Within ML-r²SCAN, TiHf7O16 (space group No. 174) is found to have an electron effective mass m* of 9.7 m_0. An interstitial H atom (H_i) in barium tungstate-II was studied in ML-HSE06 (remark: further charges may be stable), where its ε(0/-1) − E_v equals 4.56 eV. Zr4Ca2C5 (space group No. 164) was studied in ML-r²SCAN, where its B_0 equals 113 GPa. Al7MgCa2 (space group No. 115) was studied in ML-r²SCAN, where its B_0 equals 58 GPa. Within an ML model of a learned potential, amorphous As59Te19Se22 is found to have a specific mass of 4.73 g/cm³. Na4Pd8Sn3As (space group Pm-3m) was studied in ML-r²SCAN, where its rigidity modulus equals 25.7 GPa. Within ML-r²SCAN, CuPt6Sc (space group No. 19) is found to have an intraband plasma frequency of 4.05 eV. β-Al1.5In0.5O3/β-In0.5Ga1.5O3 on β-Al1.25Ga0.75O3(001) was studied in an ML model of a dielectric-dependent hybrid + SOC (remark: this method failed a lab check), where its conduction band offset (β-In0.5Ga1.5O3 relative to β-Al1.5In0.5O3) equals -1.20 eV. Within ML-r²SCAN, the (120) face of Ag2Y3Li5Cl16 (space group No. 8) is found to have a γ_surf of 0.21 J/m^2. Within ML-HSE06 + SOC, the InP–In0.3125Al0.25Ga0.4375As0.3125Sb0.6875 heterointerface, pseudomorphic on InP(001) (remark: this method failed a lab check) is found to have a conduction band offset (In0.3125Al0.25Ga0.4375As0.3125Sb0.6875 relative to InP) of 0.42 eV. Within ML-r²SCAN with HSE06 band edges, the NiZn/Ge(001) metal-semiconductor junction (remark: this method failed a lab check) is found to have a φ_Bn of 0.53 eV. Within ML-HSE06, HfP4S12 (space group No. 88) is found to have an ε_inf of 4.93. Pr4Se3I (space group No. 139) was studied in ML-r²SCAN (remark: 4f levels left out), where its estimated bandgap energy equals 0.00 eV. Within ML-r²SCAN, Au in dilute solid solution in yttrium (space group No. 229) is found to have a solution enthalpy referenced to the pure solute element of -1.23 eV. Within ML-r²SCAN, the NbIr/CdSe(0001) metal-semiconductor junction is found to have an energy per unit interface area of 0.79 J/m^2. Within ML-r²SCAN, a neutral Ru vacancy in MnRuSi (space group Pnma) (Ru-rich) is found to have a defect formation energy of 2.13 eV.